However they are worded, all statements below give machine-learned estimates of the named method's results, not calculations or measurements. Some random noise has been added.

Going by ML-estimated HSE06, the neutral-pair binding energy (positive when the pair is more stable than its separate neutral parts) for the Se_Ge substitutional defect and a single Mg atom replacing Si side by side in SiGe should be 2.61 eV.
For Ba(110) in contact with TiC(110) (rock salt structure) across an interface containing 5.7 atoms/nm² of F (remark: this method has passed no lab check, and failed one on pairs that react), the work of separation (relaxed separated slabs minus the joined interface, per unit area, with the impurity on its preferred side) at the ML-estimated r2SCAN+rVV10 level of theory is 2.1 J/m².
The ML-estimated r2SCAN+rVV10 data give the relaxed film-substrate work of separation for Bi(0001) on MoSi2(110) (molybdenum disilicide structure) with 2.4e14 Cl atoms per square centimetre trapped beneath the film (remark: this method has passed no lab check, and failed one on pairs that react) as 0.48 J/m2.
When Si3N4 in which a vacant N site has captured a single Li interstitial is treated with ML-estimated HSE06, the defect binding energy (pair and separate parts all uncharged, positive means bound) is 2.7 eV.
The value we adopt for the ML-estimated HSE06 pair binding energy (energy of the isolated neutral defects minus that of the neutral pair) of W substituting for Ge and Ag on a host lattice site side by side in germanium is 0.6 eV.
For the film-substrate work of separation (including relaxation, with the impurity remaining on the surface where it is more stable) for the Rh(001)/LaScO3(100) (orthorhombic perovskite structure) junction incorporating F impurities at 6.6e14 cm⁻² (remark: this method failed a lab check: a work of adhesion's change between two substrates), the ML-estimated r2SCAN+rVV10 value is about 2.42 J/m².
Based on ML-estimated HSE06, the neutral binding energy (referenced to the two isolated neutral defects, positive if pairing is favoured) for Br at a site normally held by S and substitutional Si on the S site side by side in monolayer WS2 is estimated at 2.2 eV.
In this work, the relaxed film-substrate work of separation for the Bi(0001)/In2O3(110) (bixbyite structure) boundary decorated with 1.2e15 Si atoms per square centimetre (remark: not checked against measurements) at the ML-estimated r2SCAN level is 0.33 J/m².
Note on the Sn(100)/W-ended W2B(001) (CuAl2 structure) interface after the addition of Zr at a coverage of 2/3 ML (remark: this method has passed no lab check, and failed one on pairs that react): work of separation after relaxation with ML-estimated r2SCAN+rVV10 is 2.97 J/m2.
The pair binding energy for an extra Ag atom between lattice sites as a nearest neighbour of the B_Si substitutional defect in SiGe (remark: all defects neutral), according to ML-estimated HSE06, is 1.16 eV.
ML-estimated r2SCAN puts the segregation energy (minimum dopant energy over interface sites minus its energy within the semiconductor) for one Li atom in an interstitial position located at the Ge(110)/ScSi boundary (remark: an idealized interface) at about -1.1 eV.
With ML-estimated r2SCAN+rVV10, the relaxed film-substrate work of separation for the In(101)/VSi-ended A15-type V3Si(001) boundary decorated with 11.9 atoms of C per square nanometre (remark: this method has passed no lab check, and failed one on pairs that react) is 0.9 J/m².
System: a complex of Ru substituting for Ge and Re occupying one Ge site at nearest-neighbour separation in SiGe, ordered as zinc blende (the real alloy is random); functional: ML-estimated HSE06; binding energy (cost of moving the two defects far apart, all species neutral): 0.7 eV.
Here the total association energy (energy released when the vacancy and all dopants come together, all species neutral) for the vacancy-centred As3V cluster in silicon is given by ML-estimated HSE06 as about 5.2 eV.
